| Compound | Space group | Functional | Result |
|---|---|---|---|
| Ti3MoC4 | R-3m | ML-r2SCAN meta-GGA | compression modulus 290 GPa |
| Ga2Cd2Se5 | C2, #5 | ML-r2SCAN meta-GGA | estimated bandgap 1.55 eV |